# Neural-network predictions for materials that may not exist

Crystal  Symmetry  System  Functional  Energy cost of swapping two nearby atoms [eV]
orthorhombic Nb3Si8B16Mo  Immm  Si–Mo antisite pair, charge: 0  ML-DFT-r2SCAN  2.47
rhombohedral K-Pd-Pb compound K6PdPb2  R-3m  K–Pd antisite pair, charge: 0  ML-DFT-r2SCAN  1.31
hexagonal Ti3C2P  P6_3/mmc  Ti–P antisite pair, charge: 0  ML-DFT-r2SCAN  5.67
Mg2HgZnS4  I-42m  Zn and Hg on each other's sites, charge: 0  ML-DFT-r2SCAN  0.00
orthorhombic W4GaC2 (tungsten gallium carbide)  Cmcm  C–Ga antisite pair, charge: 0  ML-DFT-r2SCAN  4.25
orthorhombic La-Pd-In compound LaPdIn  Pnma  Pd–In antisite pair, charge: 0  ML-DFT-r2SCAN  0.97
CsHgBi3  Cmcm  Hg and Bi on each other's sites, charge: 0  ML-DFT-r2SCAN  0.39
tetragonal ZnSnP2 (zinc tin phosphide)  I-42d  Zn–Sn antisite pair, charge: 0  ML-DFT-r2SCAN  0.84
SrZnSe2  P-4m2  Zn and Sr on each other's sites, charge: 0  ML-r²SCAN+rVV10  1.37
monoclinic Sr2BiHfO6 (strontium bismuth hafnium oxide)  P2_1/c  Hf–Bi antisite pair, charge: 0  ML-DFT-r2SCAN  -0.28
LiZn3  P63/mmc  Li and Zn on each other's sites, charge: 0  ML-DFT-r2SCAN  0.26
monoclinic BaMgCoN2 (barium magnesium cobalt nitride)  C2/m  N–Ba antisite pair, charge: 0  ML-DFT-r2SCAN  5.97
tetragonal Nb14Al7Co14Ge2Sb8  I-42d  Nb–Co antisite pair, charge: 0  ML-r²SCAN+rVV10  1.78
blue gold (AuIn2)  -  Au–In antisite pair, charge: 0  ML-DFT-r2SCAN  1.32
monoclinic KErP4O12  P2_1  K–Er antisite pair, charge: 0  ML-DFT-r2SCAN  2.15
orthorhombic CuZn2AlSe4 (copper zinc aluminum selenide)  Pmn2_1  Zn–Cu antisite pair, charge: 0  ML-r²SCAN+rVV10  0.24
trigonal Pt2TiO6 (platinum titanium oxide)  P-31m  Pt–O antisite pair, charge: 0  ML-DFT-r2SCAN  7.55
rhombohedral Ba-Pt compound Ba2Pt  R-3m  Ba–Pt antisite pair, charge: 0  ML-r²SCAN+rVV10  4.97
monoclinic MnTiSe3 (manganese titanium selenide)  C2/m  Se–Ti antisite pair, charge: 0  ML-r²SCAN+rVV10  4.15
orthorhombic Sr-Pt-Sn compound SrPtSn  Pnma  Sn–Pt antisite pair, charge: 0  ML-DFT-r2SCAN  1.60
cubic Y3Co20B6 (yttrium cobalt boride)  Fm-3m  Co–Y antisite pair, charge: 0  ML-DFT-r2SCAN  1.09
CrSi2  P6422  Si and Cr on each other's sites, charge: 0  ML-DFT-r2SCAN  4.54
CaZr4(AsO4)6  R-3  Ca and Zr on each other's sites, charge: 0  ML-DFT-r2SCAN  2.90
orthorhombic GeSn2O3  Pcca  Sn–Ge antisite pair, charge: 0  ML-r²SCAN+rVV10  0.42
Ti2Al4C5  R-3m  Al and Ti on each other's sites, charge: 0  ML-DFT-r2SCAN  1.86
hexagonal Li-La-Mg-Al compound Li2La2MgAl  P6_3/mmc  Li–Mg antisite pair, charge: 0  ML-DFT-r2SCAN  0.14
IrWO4  I41md  Ir and W on each other's sites, charge: 0  ML-DFT-r2SCAN  0.30
orthorhombic Ce-Cu-Sn compound Ce3Cu4Sn4  Immm  Ce–Cu antisite pair, charge: 0  ML-DFT-r2SCAN  2.74
orthorhombic Y3SnN (yttrium tin nitride)  Cmcm  Y–Sn antisite pair, charge: 0  ML-DFT-r2SCAN  4.55
orthorhombic ScMn2GeC  Cmcm  C–Sc antisite pair, charge: 0  ML-DFT-r2SCAN  6.13
hexagonal Y-Mn-Al-Sn compound Y3MnAl3Sn2  P-62m  Al–Sn antisite pair, charge: 0  ML-DFT-r2SCAN  0.55
orthorhombic W-Co-Pt compound WCo5Pt6  Cmmm  W–Co antisite pair, charge: 0  ML-DFT-r2SCAN  0.55